ML estimates for materials that may not exist:

Within ML-r2SCAN, the neutral $\mathrm{V_{O}}$ defect in Ba$_2$MnTiO$_6$ in No. 225 (oxygen-rich environment) is found to have a formation energy of 2.8 eV.
The neutral $\mathrm{V_{Ag}}$ defect in Ag$_2$ZrAl in No. 225 (silver-rich environment) was studied in ML-r2SCAN, where its formation energy equals 0.3 eV.
Within ML-r2SCAN, the neutral $\mathrm{V_{Be}}$ defect in ZnBeSiO$_4$ in No. 146 (beryllium-rich environment) is found to have a formation energy of 9.9 eV.
Within ML-r2SCAN, the neutral $\mathrm{V_{O}}$ defect in PbIn$_6$Ti(BO$_3$)$_8$ in No. 148 (oxygen-rich environment) is found to have a formation energy of 5.3 eV.
The neutral $\mathrm{V_{N}}$ defect in AuGe$_4$N$_3$ in No. 194 (nitrogen-rich environment) was studied in ML-r2SCAN, where its formation energy equals 1.2 eV.
A neutral O vacancy in Ba2B6O11 in P21/c (O-rich) was studied in ML-r2SCAN, where its formation energy equals 6.0 eV.
Within ML-r2SCAN, the neutral $\mathrm{V_{Pb}}$ defect in Pb$_3$GeS$_4$ in No. 6 (lead-rich environment) is found to have a formation energy of 2.1 eV.
Within ML-r2SCAN+rVV10, a neutral Te vacancy in Sb2Te3 in P21/c (Te-rich) is found to have a formation energy of 1.1 eV.
Within ML-r2SCAN, the neutral $\mathrm{V_{P}}$ defect in Pt$_5$AgP in No. 123 (phosphorus-rich environment) is found to have a formation energy of 3.1 eV.
Within ML-r2SCAN, a neutral O vacancy in LaAlO3 in I4/mcm (O-rich) is found to have a formation energy of 6.8 eV.
Within ML-r2SCAN, the neutral $\mathrm{V_{Sn}}$ defect in Au$_5$Sn$_7$ in No. 12 (tin-rich environment) is found to have a formation energy of 0.4 eV.
Within ML-r2SCAN+rVV10, a neutral Te vacancy in Na2Te2As2S3 in R-3m (Te-rich) is found to have a formation energy of 0.6 eV.
The neutral $\mathrm{V_{Ni}}$ defect in Mo$_2$NiPt$_3$ in No. 8 (nickel-rich environment) was studied in ML-r2SCAN, where its formation energy equals 1.7 eV.
Within ML-r2SCAN, the neutral $\mathrm{V_{Ba}}$ defect in BaCdOS in No. 63 (barium-rich environment) is found to have a formation energy of 7.4 eV.
Within ML-r2SCAN, the neutral $\mathrm{V_{Th}}$ defect in Th$_2$C in No. 164 (thorium-rich environment) is found to have a formation energy of 2.7 eV.
The neutral $\mathrm{V_{Ni}}$ defect in TmNiAl$_4$ in No. 63 (nickel-rich environment) was studied in ML-r2SCAN, where its formation energy equals 2.3 eV.
The neutral $\mathrm{V_{N}}$ defect in HfBCN in No. 156 (nitrogen-rich environment) was studied in ML-r2SCAN, where its formation energy equals 4.0 eV.
The neutral $\mathrm{V_{Sn}}$ defect in Cu$_2$In$_2$Sn in No. 15 (tin-rich environment) was studied in ML-r2SCAN, where its formation energy equals 0.6 eV.
The neutral $\mathrm{V_{La}}$ defect in YLa$_5$N$_6$ in No. 12 (lanthanum-rich environment) was studied in ML-r2SCAN, where its formation energy equals 6.7 eV.
The neutral $\mathrm{V_{Se}}$ defect in PtRh$_2$Se$_4$ in No. 12 (selenium-rich environment) was studied in ML-r2SCAN+rVV10, where its formation energy equals 2.0 eV.
Within ML-r2SCAN, a neutral Cu vacancy in SrCuP in P63/mmc (Cu-rich) is found to have a formation energy of 0.2 eV.
Within ML-HSE06, the neutral $\mathrm{V_{O}}$ defect in Fe$_2$Al$_4$O$_9$ in No. 12 (oxygen-rich environment) is found to have a formation energy of 4.5 eV.
Within ML-r2SCAN, the neutral $\mathrm{V_{N}}$ defect in Nd$_2$NI$_3$ in No. 12 (nitrogen-rich environment) is found to have a formation energy of 3.3 eV.
The neutral $\mathrm{V_{In}}$ defect in ScIn$_5$Al$_6$O$_{18}$ in No. 8 (indium-rich environment) was studied in ML-r2SCAN, where its formation energy equals 8.9 eV.